Neural-network predictions (not calculations).

an ML model of a dielectric-dependent hybrid + spin-orbit coupling run on Sr0.5Ca0.5Zr0.75Ti0.25O3/La0.5Y0.5ScO3 on SrHf0.5Sn0.5O3(001) (remark: this method failed a lab check) finished: conduction band offset of La₀.₅Y₀.₅ScO₃ with respect to Sr₀.₅Ca₀.₅Zr₀.₇₅Ti₀.₂₅O₃ = 1.69 eV
an ML model of a dielectric-dependent hybrid + spin-orbit coupling run on La₀.₅Bi₀.₅Al₀.₇₅Sc₀.₂₅O₃/LaScO₃ interface (substrate: SrTiO₃(001)) (remark: this method failed a lab check) finished: conduction band offset of LaScO₃ with respect to La₀.₅Bi₀.₅Al₀.₇₅Sc₀.₂₅O₃ = 1.76 eV
an ML model of a dielectric-dependent hybrid + spin-orbit coupling run on β-Al₀.₇₅In₀.₂₅GaO₃/β-Al₁.₂₅In₀.₂₅Ga₀.₅O₃ interface (substrate: β-Al₁.₂₅Ga₀.₇₅O₃(010)) (remark: this method failed a lab check) finished: conduction band offset of β-Al₁.₂₅In₀.₂₅Ga₀.₅O₃ with respect to β-Al₀.₇₅In₀.₂₅GaO₃ = 0.25 eV
an ML model of a dielectric-dependent hybrid + spin-orbit coupling run on β-Al0.5In0.5GaO3/β-AlIn0.25Ga0.75O3 on β-Al2Te3(001) (remark: this method failed a lab check) finished: conduction band offset of β-AlIn₀.₂₅Ga₀.₇₅O₃ with respect to β-Al₀.₅In₀.₅GaO₃ = 0.45 eV
an ML model of a dielectric-dependent hybrid + spin-orbit coupling run on PbZr₀.₂₅Sn₀.₇₅O₃/K₀.₅Na₀.₅Ta₀.₂₅Nb₀.₇₅O₃ interface (substrate: AgTaO₃(001)) (remark: this method failed a lab check) finished: conduction band offset of K₀.₅Na₀.₅Ta₀.₂₅Nb₀.₇₅O₃ with respect to PbZr₀.₂₅Sn₀.₇₅O₃ = -0.91 eV
an ML model of a dielectric-dependent hybrid + spin-orbit coupling run on β-Ga2O3/β-Al1.5In0.5O3 on β-AlGaO3(010) (remark: this method failed a lab check) finished: conduction band offset of β-Al₁.₅In₀.₅O₃ with respect to β-Ga₂O₃ = 0.77 eV
an ML model of a dielectric-dependent hybrid + spin-orbit coupling run on SrSnO₃/SrZr₀.₂₅Sn₀.₇₅O₃ interface (substrate: BaSn₀.₂₅Ge₀.₇₅O₃(001)) (remark: this method failed a lab check) finished: conduction band offset of SrZr₀.₂₅Sn₀.₇₅O₃ with respect to SrSnO₃ = 1.06 eV
an ML model of a dielectric-dependent hybrid + spin-orbit coupling run on β-Al₀.₇₅In₀.₅Ga₀.₇₅O₃/β-AlIn₀.₅Ga₀.₅O₃ interface (substrate: β-In₀.₂₅Ga₁.₇₅O₃(2̄01)) (remark: this method failed a lab check) finished: conduction band offset of β-AlIn₀.₅Ga₀.₅O₃ with respect to β-Al₀.₇₅In₀.₅Ga₀.₇₅O₃ = 0.10 eV
an ML model of a dielectric-dependent hybrid + spin-orbit coupling run on SrGeO₃/NaNbO₃ interface (substrate: La₀.₅Y₀.₅ScO₃(001)) (remark: this method failed a lab check) finished: conduction band offset of NaNbO₃ with respect to SrGeO₃ = 0.88 eV
an ML model of a dielectric-dependent hybrid + spin-orbit coupling run on NaTaO3/CaHf0.25Ti0.75O3 on GdScO3(001) (remark: this method failed a lab check) finished: conduction band offset of CaHf₀.₂₅Ti₀.₇₅O₃ with respect to NaTaO₃ = -0.11 eV
an ML model of a dielectric-dependent hybrid + spin-orbit coupling run on NaTaO₃/Sr₀.₅Ca₀.₅Sn₀.₂₅Ti₀.₇₅O₃ interface (substrate: Ba₀.₅Pb₀.₅TiO₃(001)) (remark: this method failed a lab check) finished: conduction band offset of Sr₀.₅Ca₀.₅Sn₀.₂₅Ti₀.₇₅O₃ with respect to NaTaO₃ = -0.18 eV
an ML model of a dielectric-dependent hybrid + spin-orbit coupling run on β-Al0.25In0.25Ga1.5O3/β-Al1.5Ga0.5O3 on β-AlIn0.5Ga0.5O3(001) (remark: this method failed a lab check) finished: conduction band offset of β-Al₁.₅Ga₀.₅O₃ with respect to β-Al₀.₂₅In₀.₂₅Ga₁.₅O₃ = 1.19 eV
an ML model of a dielectric-dependent hybrid + spin-orbit coupling run on SrHfO3/SrSnO3 on K0.5Ag0.5NbO3(001) (remark: this method failed a lab check) finished: conduction band offset of SrSnO₃ with respect to SrHfO₃ = -2.10 eV
an ML model of a dielectric-dependent hybrid + spin-orbit coupling run on β-(Al₀.₃₇₅Ga₀.₆₂₅)₂O₃/β-Al₁.₂₅In₀.₂₅Ga₀.₅O₃ interface (substrate: β-Al₂O₃(2̄01)) (remark: this method failed a lab check) finished: conduction band offset of β-Al₁.₂₅In₀.₂₅Ga₀.₅O₃ with respect to β-Al₀.₇₅Ga₁.₂₅O₃ = 0.11 eV
an ML model of a dielectric-dependent hybrid + spin-orbit coupling run on La₀.₅Bi₀.₅ScO₃/K₀.₅Ag₀.₅NbO₃ interface (substrate: CaTiO₃(001)) (remark: this method failed a lab check) finished: conduction band offset of K₀.₅Ag₀.₅NbO₃ with respect to La₀.₅Bi₀.₅ScO₃ = -1.77 eV
an ML model of a dielectric-dependent hybrid + spin-orbit coupling run on β-AlGaO3/β-AlIn0.5Ga0.5O3 on β-AlIn0.25Ga0.75O3(001) (remark: this method failed a lab check) finished: conduction band offset of β-AlIn₀.₅Ga₀.₅O₃ with respect to β-AlGaO₃ = -0.80 eV
an ML model of a dielectric-dependent hybrid + spin-orbit coupling run on β-(Al₀.₃₇₅Ga₀.₆₂₅)₂O₃/β-AlIn₀.₅Ga₀.₅O₃ interface (substrate: β-Al₀.₇₅Ga₁.₂₅O₃(010)) (remark: this method failed a lab check) finished: conduction band offset of β-AlIn₀.₅Ga₀.₅O₃ with respect to β-Al₀.₇₅Ga₁.₂₅O₃ = -0.87 eV
an ML model of a dielectric-dependent hybrid + spin-orbit coupling run on β-Al₀.₇₅In₀.₅Ga₀.₇₅O₃/β-(In₀.₂₅Ga₀.₇₅)₂O₃ interface (substrate: β-Ga₂O₃(001)) (remark: this method failed a lab check) finished: conduction band offset of β-In₀.₅Ga₁.₅O₃ with respect to β-Al₀.₇₅In₀.₅Ga₀.₇₅O₃ = -0.37 eV
an ML model of a dielectric-dependent hybrid + spin-orbit coupling run on Ba0.5Sr0.5Sn0.25Ge0.75O3/KNbO3 on PbTiO3(001) (remark: this method failed a lab check) finished: conduction band offset of KNbO₃ with respect to Ba₀.₅Sr₀.₅Sn₀.₂₅Ge₀.₇₅O₃ = 0.74 eV
an ML model of a dielectric-dependent hybrid + spin-orbit coupling run on AgTaO3/SrTiO3 on KTaO3(001) (remark: this method failed a lab check) finished: conduction band offset of SrTiO₃ with respect to AgTaO₃ = -0.12 eV
an ML model of a dielectric-dependent hybrid + spin-orbit coupling run on β-(Al₀.₇₅In₀.₂₅)₂O₃/β-AlGaO₃ interface (substrate: β-In₀.₂₅Ga₁.₇₅O₃(2̄01)) (remark: this method failed a lab check) finished: conduction band offset of β-AlGaO₃ with respect to β-Al₁.₅In₀.₅O₃ = -0.25 eV
an ML model of a dielectric-dependent hybrid + spin-orbit coupling run on Ba₀.₅Pb₀.₅Hf₀.₅Sn₀.₅O₃/YSc₀.₅Lu₀.₅O₃ interface (substrate: SrZrO₃(001)) (remark: this method failed a lab check) finished: conduction band offset of YSc₀.₅Lu₀.₅O₃ with respect to Ba₀.₅Pb₀.₅Hf₀.₅Sn₀.₅O₃ = 2.30 eV
an ML model of a dielectric-dependent hybrid + spin-orbit coupling run on β-Al0.75Ga1.25O3/β-Al1.5Ga0.5O3 on β-Al1.25In0.25Ga0.5O3(−201) (remark: this method failed a lab check) finished: conduction band offset of β-Al₁.₅Ga₀.₅O₃ with respect to β-Al₀.₇₅Ga₁.₂₅O₃ = 0.65 eV
an ML model of a dielectric-dependent hybrid + spin-orbit coupling run on PbHf₀.₂₅Ti₀.₇₅O₃/LaAl₀.₅Lu₀.₅O₃ interface (substrate: GdScO₃(001)) (remark: this method failed a lab check) finished: conduction band offset of LaAl₀.₅Lu₀.₅O₃ with respect to PbHf₀.₂₅Ti₀.₇₅O₃ = 3.32 eV
an ML model of a dielectric-dependent hybrid + spin-orbit coupling run on Y₀.₅Bi₀.₅ScO₃/Ba₀.₅Sr₀.₅Zr₀.₇₅Sn₀.₂₅O₃ interface (substrate: SrSnO₃(001)) (remark: this method failed a lab check) finished: conduction band offset of Ba₀.₅Sr₀.₅Zr₀.₇₅Sn₀.₂₅O₃ with respect to Y₀.₅Bi₀.₅ScO₃ = 0.52 eV
an ML model of a dielectric-dependent hybrid + spin-orbit coupling run on Sr₀.₅Pb₀.₅HfO₃/Sr₀.₅Ca₀.₅Hf₀.₂₅Sn₀.₇₅O₃ interface (substrate: PrScO₃(001)) (remark: this method failed a lab check) finished: conduction band offset of Sr₀.₅Ca₀.₅Hf₀.₂₅Sn₀.₇₅O₃ with respect to Sr₀.₅Pb₀.₅HfO₃ = -0.21 eV
an ML model of a dielectric-dependent hybrid + spin-orbit coupling run on PbZr₀.₅Ti₀.₅O₃/PbZrO₃ interface (substrate: K₀.₅Na₀.₅TaO₃(001)) (remark: this method failed a lab check) finished: conduction band offset of PbZrO₃ with respect to PbZr₀.₅Ti₀.₅O₃ = -0.04 eV
an ML model of a dielectric-dependent hybrid + spin-orbit coupling run on LaGaO₃/Ba₀.₅Sr₀.₅TiO₃ interface (substrate: K₀.₅Ag₀.₅NbO₃(001)) (remark: this method failed a lab check) finished: conduction band offset of Ba₀.₅Sr₀.₅TiO₃ with respect to LaGaO₃ = -2.00 eV
an ML model of a dielectric-dependent hybrid + spin-orbit coupling run on Ba₀.₅Ca₀.₅Hf₀.₂₅Sn₀.₇₅O₃/LaScO₃ interface (substrate: KTaO₃(001)) (remark: this method failed a lab check) finished: conduction band offset of LaScO₃ with respect to Ba₀.₅Ca₀.₅Hf₀.₂₅Sn₀.₇₅O₃ = 1.76 eV
an ML model of a dielectric-dependent hybrid + spin-orbit coupling run on NaNbO₃/CaHf₀.₂₅Sn₀.₇₅O₃ interface (substrate: Ba₀.₅Sr₀.₅TiO₃(001)) (remark: this method failed a lab check) finished: conduction band offset of CaHf₀.₂₅Sn₀.₇₅O₃ with respect to NaNbO₃ = 1.75 eV
an ML model of a dielectric-dependent hybrid + spin-orbit coupling run on Ca₀.₅Pb₀.₅HfO₃/LaInO₃ interface (substrate: Ca₀.₅Pb₀.₅HfO₃(001)) (remark: this method failed a lab check) finished: conduction band offset of LaInO₃ with respect to Ca₀.₅Pb₀.₅HfO₃ = -0.32 eV
an ML model of a dielectric-dependent hybrid + spin-orbit coupling run on Ba₀.₅Sr₀.₅ZrO₃/La₀.₅Y₀.₅LuO₃ interface (substrate: Ba₀.₅Ca₀.₅Zr₀.₇₅Ti₀.₂₅O₃(001)) (remark: this method failed a lab check) finished: conduction band offset of La₀.₅Y₀.₅LuO₃ with respect to Ba₀.₅Sr₀.₅ZrO₃ = 1.93 eV